# Values estimated by a neural network for known or invented materials

C8H6Cl2CuN2 [C2/m] was studied in ML-r2SCAN+rVV10 shifted to the HSE06 gap, where its theoretical maximum power conversion efficiency of a 0.5 μm thick solar cell from direct absorption equals 2.1 %.

ordered ScSe0.5Te0.5 [No. 59] was studied in ML-r2SCAN+rVV10, where its optical reflectivity R at 550 nm equals 21.1 %.

Within ML-r2SCAN+rVV10, MgIn4Sb4Se [Pmn21] is found to have a cohesive energy E_c of 2.99 eV per atom.

Within ML-r2SCAN+rVV10 shifted to the HSE06 gap, Ag1 F5 Tc1 [No. 2] is found to have a direct contribution to the absorption coefficient at 589 nm of 0.0 per μm.

Ag4 Ge1 Mg3 [No. 148] was studied in ML-r2SCAN, where its stiffness matrix element C13 equals 48 GPa.

Within ML-HSE06, Ba3 C12 F42 Mn3 P2 [No. 4] is found to have a volume of 15.2 Å^3/atom.

Mn1 P4 Zr1 [No. 10] was studied in ML-r2SCAN, where its ħω_p (max) equals 2.33 eV.

Cl2 N3 Sr3 Ta1 [No. 185] was studied in ML-r2SCAN shifted to the HSE06 gap, where its E_onset (direct absorption, α = 10/μm) equals 4.19 eV.

Ba4 Cu3 Ni8 Rh18 [No. 162] was studied in ML-r2SCAN+rVV10, where its density of states at the Fermi energy including spin-orbit interaction equals 0.89 per eV per atom.

Cl10 Mg3 Na4 [No. 139] was studied in ML-r2SCAN, where its density ρ equals 2.21 g/cm^3.

Within ML-r2SCAN+rVV10 with HSE06 band edges, InN(10-10) (P63mc) on an Al2O3(0001) (R-3c) substrate is found to have an E_c(InN) - E_c(Al2O3) of -5.31 eV.

Within ML-r2SCAN shifted to the HSE06 gap, La2 O6 W1 [No. 121] is found to have a birefringence Δn at long wavelengths of 0.0202.

I7 Ir1 Li3 [No. 136] was studied in ML-r2SCAN shifted to the HSE06 gap, where its index of refraction for c-polarized light (589 nm) equals 2.37.

Within ML-r2SCAN, Nb1 Ru3 Sc4 [No. 47] is found to have a tensile modulus of 145 GPa.

Within ML-r2SCAN+rVV10, Ba4 Bi2 Sn14 Y3 [No. 123] is found to have a ħω_p,min of 2.18 eV.

Within ML-r2SCAN, NiSiPtGa [F-43m] is found to have a lightness in the CIE L*a*b* color space of 76.0.